Surrogate-model predictions for real and hypothetical materials

With ML-PBEsol+SOC, we obtain for Hf2MgBe3Fe7Co9 (I-4m2) a ρ(300 K) of 32 uOhm cm.
Calculations on Hf2MnHgCSe3 (P63/mmc, hexagonal) with ML-r2SCAN yield a ρ(300 K) of 74 uOhm cm.
With ML-r2SCAN, we obtain for Sr3Al2Sn2 (Immm) a ρ(300 K) of 65 uOhm cm.
With ML-r2SCAN, we obtain for Ca2PdPt (P4/mmm) a ρ(300 K) of 8 uOhm cm.